Machine-learning estimates, not calculations

With ML-estimated HSE06, we obtain for an interstitial Mn atom next to the Ta_Ga substitutional defect in wurtzite GaN a fixed-charge binding energy for Ta_Ga(0) + Mn_i(0) → Ta_Ga–Mn_i(0) of 0.94 eV.